formula & space group & method & elastic constant (C12) [GPa] \\
\hline
PdIr$_2$La$_4$ & R$\bar{3}$m, no. 166 & ML-r2SCAN & 50 \\
Lu3Hf8Nb3Si10 & P41212 & ML-r2SCAN & 90 \\